orthorhombic Ag2Cu5O12Rh2Sn [Imma, no. 74] / ML-DFT (r2SCAN) / modulus of rigidity (G): 41.8 GPa